| Formula | Method | Remark | Result |
|---|---|---|---|
| amorphous zinc gallium oxide (Ga/(Zn+Ga) = 0.49) | ML-r2SCAN+rVV10 | a learned potential made the glass | mass density 5.30 g cm⁻³ |
| SiO<sub>2</sub>(110) [I-42d] deposited on rhombohedral IrF<sub>3</sub>(10-14) | ML-r2SCAN+rVV10 | this method failed a lab check | interfacial work of separation 2.82 J/m2 |